Estimates for ideal, clean interfaces

Within ML-predicted r2SCAN+rVV10, a zinc aluminate (110)/BST50(100) [perovskite (110)] stack is found to have an ideal work of separation of 2.84 J m-2.

a HoTl(100)/lanthanum bismuthide (100) stack was studied in ML-predicted r2SCAN+rVV10, where its ideal work of separation equals 1.54 J m-2.